Estimates for ideal, clean interfaces

Task: estimate the ML-estimated r2SCAN+rVV10 result for Fd-3m ZnGa2O4(111) on P6_3/mmc K3P(10-10).
Answer: work of separation 2.32 J/m²

Q: What does ML-estimated r2SCAN+rVV10 give for P-6m2 LiPd(0001) on C2/m Nb2Se(001)?
A: The work of separation is 1.78 J/m².

Q: What does ML-estimated r2SCAN+rVV10 give for P-3m1 Sb2Te(0001) on P4/mmm MnAl(001)?
A: The work of separation is 1.67 J/m².

Q: What does ML-estimated r2SCAN+rVV10 give for P4_2/mbc SeO2(100) on R-3c Ga2O3(0001)?
A: The work of separation is 0.54 J/m².